Estimates for ideal, clean interfaces

Formula; Functional; Remark; Interfacial work of separation [J/m²]
TiSi2(010) [Fddd] grown on ScF3(100) [Pm-3m]; estimated r2SCAN+rVV10; this method failed a lab check: work of separation; 0.74